ML estimates for materials that may not exist (not first-principles results).

With ML-HSE06 hybrid DFT, we obtain for C17H16Cl3N3O in P-1 a predicted band gap of 3.85 eV.

With ML-RPBE, we obtain for the tetragonal Sc$_{3}$Pd$_{2}$Au$_{2}$(112) surface in #139 an adsorption energy of OH by RPBE of -1.77 eV.

With ML-r2SCAN+U, we obtain for monoclinic NaPuO$_{2}$ in #15 a shear modulus of 45.1 GPa.

Calculations on Zn2UO5 in C2/c with ML-r2SCAN meta-GGA yield a mean lattice thermal conductivity with one isotope of each element at 300 K by the Boltzmann equation in r2SCAN of 2.00 W/(m K).

With ML-r2SCAN+rVV10, we obtain for orthorhombic Na$_{3}$BaSr$_{2}$Sb$_{3}$ in #38 (remark: without LO-TO splitting) a highest zone-center phonon of 193 cm⁻¹.

With ML-r2SCAN meta-GGA, we obtain for non-crystalline In$_{2}$O$_{3}$-SnO$_{2}$-Al$_{2}$O$_{3}$-Ga$_{2}$O$_{3}$ (molar ratio 25.4:46.2:16.9:11.5) (remark: a learned potential made the glass) a static dielectric constant of 13.5.

With ML-r2SCAN meta-GGA, we obtain for a neutral thallium-site vacancy in orthorhombic Tl$_{2}$BaS$_{3}$ in #36 (at the Tl-rich extreme) a formation energy of 1.65 eV.

Calculations on orthorhombic H$_{2}$Te$_{2}$O$_{3}$F$_{4}$ in #43 with ML-HSE06 hybrid DFT yield a predicted band gap of 6.13 eV.

With ML-r2SCAN meta-GGA, we obtain for YAg2ScSe4 in P2/m an electronic permittivity by r2SCAN of 8.8.

Calculations on triclinic Nb$_{2}$ZnAgMo$_{2}$C$_{2}$O$_{17}$ in #2 with ML-r2SCAN meta-GGA (remark: without LO-TO splitting) yield a highest zone-center phonon of 1359 cm⁻¹.

With ML-RPBE, we obtain for the hexagonal RhNb$_{4}$S$_{8}$(11$\bar{2}$0) surface in #194 an adsorption energy of C by RPBE of 3.03 eV.

Calculations on monoclinic C$_{2}$H$_{6}$KO$_{6}$P in #14 with ML-r2SCAN meta-GGA yield a mean linear thermal expansion at 300 K of 22.1 ppm/K.